Within ML-r2SCAN+rVV10, a (111) slab of As5 S3 Th4 [P4222, #93] is found to have a surface energy of 1.03 J/m².
The (101) surface of Na2Se2O7 [Fdd2] was studied in ML-r²SCAN, where its surface energy equals 0.28 J/m².